## GaAuCl6 (C2/m, no. 12)
ML-r2SCAN + SOC results
band gap Eg including spin-orbit coupling (r2SCAN): 1.7 eV

## BAsO3Se (P1, no. 1)
ML-r2SCAN + SOC results
band gap Eg including spin-orbit coupling (r2SCAN): 2.4 eV